Machine-learning estimates, not calculations

formula; theory; remark; ideal work of separation (W_sep) [J/m2]
LiNbO2(0001)/GaPO4(0001) interface; ML-r2SCAN+rVV10; -; 1.86
Pmmn Cu3Al(100) on P63/mmc Ru(10-11); ML-r2SCAN+rVV10; -; 4.22
NbIr3(110)/TiGa3(112) interface; ML-r2SCAN+rVV10; -; 4.52
Cmcm NiB(010) on Fd-3m PrPt2(100); ML-r2SCAN+rVV10; -; 2.87
P21/m TaS3(10-2) on Pm-3m VTc(100); ML-r2SCAN+rVV10; -; 3.12
AgGaS2(110)/Ag2O3(010) interface; ML-r2SCAN+rVV10; -; 2.13
I-42d SiO2(101) on R-3c TeO3(0001); ML-r2SCAN+rVV10; -; 3.17
Pm-3m MgAu(110) on P-3m1 Ta2C(01-11); ML-r2SCAN+rVV10; -; 2.37
Fd-3m ScNi2(110) on P42/mnm MnF2(100); ML-r2SCAN+rVV10; this method failed a lab check: work of separation; 2.24
TiAl3(001)/ThP(100) interface; ML-r2SCAN+rVV10; -; 2.03
4H SiC(10-10) on Fm-3m NaI(100); ML-r2SCAN+rVV10; -; 0.46
Fddd SrN6(011) on P-3m1 SrZn2As2(10-11); ML-r2SCAN+rVV10; -; 0.34